Properties predicted by machine learning:

| compound | symmetry | method | electronic polarisability [Å³ per formula unit] |
|---|---|---|---|
| Ta₂AlFe₃Bi₂O₁₃ | No. 2 | ML-hybrid DFT (HSE06) | 35.7 |